Estimates from a network trained on simulations for known or invented materials (not first-principles results)

Within ML-r2SCAN, LaGdSn$_{2}$Bi$_{2}$H$_{12}$ (P$\bar{1}$, No. 2) is found to have a mean electron effective mass of 0.60 m_e.

KMnCl$_{3}$ (potassium manganese chloride) (P4/mbm, No. 127) was studied in ML-r2SCAN+U+rVV10, where its mean electron effective mass equals 2.49 m_e.

HgGa4As4Te (P1) was studied in ML-r2SCAN+rVV10, where its mean electron effective mass equals 0.053 m_e.

Within ML-r2SCAN+rVV10, Li$_{3}$YBi$_{2}$Te$_{6}$ (C2/m, No. 12) is found to have a mean electron effective mass of 0.44 m_e.

LiNaZrCl$_{6}$ (P$\bar{3}$1c, No. 163) was studied in ML-r2SCAN+rVV10, where its mean electron effective mass equals 8.0 m_e.

CsLaSn4S10 (P-1) was studied in ML-r2SCAN+rVV10, where its mean electron effective mass equals 0.56 m_e.

Within ML-r2SCAN+rVV10, without spin-orbit coupling, over all directions, Ge$_{2}$Sn$_{3}$O$_{10}$ (Cmm2, No. 35) is found to have a mean electron effective mass of 0.250 m_e.

K$_{2}$SnS$_{3}$ (potassium trithiostannate) (P$\bar{1}$, No. 2) was studied in ML-r2SCAN+rVV10, where its mean electron effective mass equals 0.51 m_e.

Within ML-r2SCAN, K$_{3}$SrErGe$_{4}$O$_{12}$ (C2/c, No. 15) is found to have a mean electron effective mass of 0.46 m_e.

Within ML-r2SCAN, K$_{3}$Sc(TaO$_{4}$)$_{2}$ (P$\bar{3}$, No. 147) is found to have a mean electron effective mass of 1.00 m_e.

Within ML-r2SCAN+rVV10, DyAlH2CBr3N (P21/c) is found to have a mean electron effective mass of 4.9 m_e.

CdSbF$_{7}$ (P2$_{1}$/c, No. 14) was studied in ML-r2SCAN, where its mean electron effective mass equals 0.61 m_e.

C$_{4}$H$_{5}$IN$_{4}$O$_{2}$ (P$\bar{1}$, No. 2) was studied in ML-r2SCAN+rVV10, where its mean electron effective mass equals 6.0 m_e.

Within ML-r2SCAN, Cs$_{2}$Mo$_{2}$O$_{8}$ (P2$_{1}$/c, No. 14) is found to have a mean electron effective mass of 26.7 m_e.

Within ML-r2SCAN+rVV10, Cs2K4Se3S6 (P-1) is found to have a mean electron effective mass of 1.03 m_e.

Within ML-r2SCAN+rVV10, Rb$_{7}$SrLi$_{9}$Br$_{14}$Cl$_{4}$ (P2$_{1}$/c, No. 14) is found to have a mean electron effective mass of 0.43 m_e.

Within ML-r2SCAN, Y7Sc4VN12 (Cm) is found to have a mean electron effective mass of 0.53 m_e.

VCo$_{4}$Re$_{3}$As$_{4}$O$_{24}$ (Cmmm, No. 65) was studied in ML-r2SCAN+U, where its mean electron effective mass equals 3.2 m_e.

Within ML-r2SCAN, Hg$_{8}$HfTi$_{7}$O$_{24}$ (I4mm, No. 107) is found to have a mean electron effective mass of 0.42 m_e.

Within ML-r2SCAN, Ca$_{3}$B$_{2}$N$_{4}$ (Immm, No. 71) is found to have a mean electron effective mass of 0.52 m_e.

Li$_{4}$SnGeO$_{6}$ (C2, No. 5) was studied in ML-r2SCAN, where its mean electron effective mass equals 0.50 m_e.

Within ML-r2SCAN, Li$_{4}$BaN$_{2}$ (P$\bar{1}$, No. 2) is found to have a mean electron effective mass of 0.36 m_e.

Li$_{2}$PtICl$_{3}$ (Amm2, No. 38) was studied in ML-r2SCAN+rVV10, where its mean electron effective mass equals 0.60 m_e.

Sr$_{2}$RuIO$_{6}$ (P2$_{1}$/c, No. 14) was studied in ML-HSE06+SOC, where its mean electron effective mass equals 4.1 m_e.

Within ML-r2SCAN, CuNb$_{2}$O$_{6}$ (copper niobate) (P$\bar{1}$, No. 2) is found to have a mean electron effective mass of 6.4 m_e.

Within ML-r2SCAN, CaMn2(BO3)2 (C2/m) is found to have a mean electron effective mass of 0.57 m_e.

Rb2CaZn2O4 (C2/m) was studied in ML-r2SCAN, where its mean electron effective mass equals 0.40 m_e.

MgCdS$_{2}$ (Pna2$_{1}$, No. 33) was studied in ML-HSE06 with spin-orbit coupling where it matters, over all directions, where its mean electron effective mass equals 0.257 m_e.

Within ML-r2SCAN+U, Sr$_{4}$CrB$_{4}$As$_{3}$O$_{16}$ (Pnma, No. 62) is found to have a mean electron effective mass of 11.7 m_e.

DyHoMgS$_{4}$ (I$\bar{4}$2d, No. 122) was studied in ML-r2SCAN, where its mean electron effective mass equals 0.55 m_e.

Tl3In(SeO4)4F4 (P-1) was studied in ML-r2SCAN+rVV10, where its mean electron effective mass equals 0.53 m_e.

Within ML-r2SCAN+rVV10, CaTeSe$_{3}$ (R$\bar{3}$m, No. 166) is found to have a mean electron effective mass of 0.228 m_e.